Surrogate-model predictions

## wurtzite GaN, P on N's site next to Se on N's site
ML-estimated HSE06 results
binding energy of the neutral pair: -0.02 eV

## rock-salt MgO, vacancy on the oxygen site paired with a chromium interstitial
ML-predicted HSE06 results
binding energy (attraction positive) for v_O(0) + Cr_i(+1) → v_O–Cr_i(+1): 1.16 eV

## bulk 2H-WSe2, substitutional Ti on the W site paired with substitutional O on the Se site at nearest-neighbour distance
estimated HSE06 results
binding energy with the Fermi level at mid-gap: 0.32 eV

## cubic Y2O3, complex of a Nb_Y substitution and a Si_Y substitution
ML-estimated HSE06 results
binding energy of the -3 complex: 0.75 eV